Task: estimate the ML-r²SCAN+rVV10 result for Bi4Si2AsO8Cl (Pnma).
Answer: predicted band gap 2.0 eV